Calculated results with some random noise added

We ran approximate HSE06 hybrid DFT on Hf on Zr's site next to Y on Zr's site in monoclinic ZrO2 (P21/c) and found that its binding energy (positive if they attract) (Hf_Zr(0) + Y_Zr(0) → Hf_Zr–Y_Zr(0)) is 0.4 eV. When the silicon-beryllium pair (Si$_{B}$–Be$_{B}$) in hexagonal BN is calculated with approximate HSE06 hybrid DFT, the binding energy (positive if they attract) (between neutral defects) is 4.03 eV. We ran approximate HSE06 hybrid DFT on Al on Zr's site next to Ta on Hf's site in HfZrO4 (Pc) (an ordered alloy) (remark: some electrons of Al_Zr–Ta_Hf(-5) may be the host's own; Al_Zr–Ta_Hf(-5) may not be converged; some electrons of Ta_Hf(-4) may be the host's own) and found that its binding energy (positive if they attract) (Al_Zr(-1) + Ta_Hf(-4) → Al_Zr–Ta_Hf(-5)) is -0.13 eV. When the yttrium-lanthanum pair (Y$_{Hf}$–La$_{Hf}$) in monoclinic HfO$_{2}$ is calculated with approximate HSE06 hybrid DFT, the binding energy (positive if they attract) (Fermi level at mid-gap) is -0.2 eV. We ran approximate HSE06 hybrid DFT on the calcium-boron pair (Ca$_{Al}$–B$_{Al}$) in AlN and found that its binding energy (positive if they attract) (Fermi level at the conduction band's bottom) is 0.07 eV. When F on N's site next to interstitial H in wurtzite GaN (P63mc) is calculated with approximate HSE06 hybrid DFT, the binding energy (positive if they attract) (Fermi level at the conduction band's bottom) is 1.78 eV. When the copper-carbon pair (Cu$_{i}$–C$_{O}$) in low quartz (SiO$_{2}$) is calculated with approximate HSE06 hybrid DFT (remark: C_O–Cu_i(+3) may not be converged; the host may rearrange around C_O–Cu_i(+3)), the binding energy (positive if they attract) (C_O(+2) + Cu_i(+1) → C_O–Cu_i(+3)) is -1.14 eV.